Output of a DFT surrogate (not calculations)

Crystal, Symmetry, Functional, Estimated Eg [eV]
Ga₂Mg₂SrN₄, C2/m, ML-hybrid DFT (HSE06), 2.63